Surrogate-model predictions for materials that may not exist (not calculations)

Crystal & Symmetry & System & Functional & Remark & E_vac − E_VBM [eV] \\
\hline
ZnI2 & I-42d & (102) surface, from the bulk band edges & ML-DFT-r2SCAN & - & 6.55 \\
MnMo2O6 & P-31m & (0001) surface, from the bulk band edges & ML-r2SCAN+U & - & 5.21 \\
(001)-oriented orthorhombic Ca₃PC₃ surface & Cmcm & from the bulk band edges & ML-DFT-r2SCAN & - & 3.17 \\
(100)-oriented cubic ordered In₀.₇₅Ga₀.₂₅P surface & P4̄3m & from the bulk band edges & ML-DFT-r2SCAN & - & 4.97 \\
(001)-oriented triclinic Nd₂CoSe₂O₁₄Te₂ surface & P1̄ & from the bulk band edges & ML-r2SCAN+U & 4f levels left out & 6.57 \\
NaMnF4 & P21/c & (010) surface, from the bulk band edges & ML-r2SCAN+U & - & 7.36 \\
RbCaSb & P4/nmm & (112) surface, from the bulk band edges & ML-DFT-HSE06 & - & 3.57 \\
(100)-oriented tetragonal Hf₂ON₂ surface & I4/mmm & from the bulk band edges & ML-DFT-r2SCAN & - & 5.00 \\
Ca3Sr4S7 & C2/m & (001) surface, from the bulk band edges & ML-DFT-r2SCAN & - & 4.67 \\
(001)-oriented triclinic Cu₃Ti₇Ac₂N₆O₃₅ surface & P1̄ & from the bulk band edges & ML-DFT-HSE06 & - & 8.67 \\
(210)-oriented rock-salt BeO surface & - & from the bulk band edges & ML-DFT-HSE06 & - & 7.95 \\
(301̄)-oriented monoclinic MoCuO₄ surface & C2/c & from the bulk band edges & ML-DFT-r2SCAN & - & 7.53 \\
(101)-oriented monoclinic MoSn₂O₇ surface & P2₁ & from the bulk band edges & ML-DFT-r2SCAN & - & 8.38 \\
(100)-oriented tetragonal SnHgK₂Te₄ surface & I4̄2m & from the bulk band edges & ML-r2SCAN+rVV10 & - & 5.50 \\
(111̄)-oriented monoclinic K₅P₃O₁₀ surface & C2/c & from the bulk band edges & ML-DFT-r2SCAN & - & 4.99 \\
(100)-oriented monoclinic Fe₂Ge₃N₆ surface & C2 & from the bulk band edges & ML-DFT-r2SCAN & - & 5.99 \\